Values estimated by a neural network for real and hypothetical materials (not first-principles results).

[ML-r2SCAN] ordered ZnTa0.5Nb1.5 in Cmmm, no. 65: estimated band gap = 0.0 eV
[ML-r²SCAN+rVV10] Sn2CoCaSrTe7 in P2_12_12_1, no. 19: estimated band gap = 0.4 eV